Formula; Space group; Case; Method; Surface energy [J/m2]
UCl2F; Cmcm; (001) surface; ML-r2SCAN; 0.24